These calculated values have been blurred a little, so none is exact

| formula | space group | case | functional | remark | result |
|---|---|---|---|---|---|
| 4H-SiC | - | silicon substituting for carbon beside scandium on the silicon site | approximate HSE06 | Sc_Si–Si_C(+4) may not be converged | binding energy for Sc_Si(0) + Si_C(+1) + 3 h⁺ → Sc_Si–Si_C(+4) 3.18 eV |
| polar orthorhombic HfO2 | - | Mg_Hf substitutional defect adjacent to a single C atom replacing O | approximate HSE06 | C_O–Mg_Hf(-2) has rearranged away from the named sites; the host may rearrange around C_O–Mg_Hf(-2) | defect-pair binding energy for C_O(0) + Mg_Hf(-2) → C_O–Mg_Hf(-2) 0.53 eV |
| HfZrO4 | Pc | W at a site normally held by Hf directly beside the Al-on-Hf substitution, an ordered alloy | approximate HSE06 | the host may rearrange around Al_Hf(+1) | binding energy at E_F = the host's own trapped hole's level 0.3 eV |